Machine-learning estimates, not calculations

Formula	Symmetry	System	Theory	Migration barrier [eV]
SiC	F-43m	lutetium interstitial migration, 3C, +3 charge state	ML-predicted HSE06	2.81